# Learned estimates of DFT results for known or invented materials (not simulated directly)

When hexagonal YbCdSn in No. 186 is calculated with ML-r2SCAN meta-GGA, the formation energy per atom including spin-orbit coupling is -0.57 eV atom⁻¹. We ran ML-r2SCAN meta-GGA on orthorhombic Ca₂Cu₅Al₁₂ in No. 51 and found that its absorptive part of the interband relative permittivity at 1 eV is 48.1. When rhombohedral Al₆Si₃Ni₂SeS₄ in No. 166 is calculated with ML-r2SCAN meta-GGA, the atomic volume is 19.8 Å3/atom. When orthorhombic PdZr₅Al₂ in No. 55 is calculated with ML-r2SCAN meta-GGA, the r.m.s. Fermi speed is 2.32 ×10⁵ m/s.